Within ML-r2SCAN+rVV10 with HSE06 band edges, As on the S site in trigonal zirconium disulphide (ZrS<sub>2</sub>) in P-3m1, no. 164 (remark: further charges may be stable) is found to have a donor level (+/0) above E<sub>v</sub> of 0.51 eV.
The (0 1 0) facet of orthorhombic Zn<sub>3</sub>MoN<sub>4</sub> in Pmn2<sub>1</sub>, no. 31 was studied in ML-r2SCAN, where its VBM depth below vacuum equals 5.58 eV.
Within ML-r2SCAN, orthorhombic VMn<sub>2</sub>B<sub>4</sub> in Immm, no. 71 is found to have an estimated VBM–CBM gap of 0.00 eV.
Within ML-DD-RSH-CAM, Sn on the Al site in cubic Ga<sub>7</sub>AlSb<sub>8</sub> in F-43m, no. 216 (remark: further charges may be stable) is found to have an acceptor level (0/-) above E<sub>v</sub> of 1.20 eV.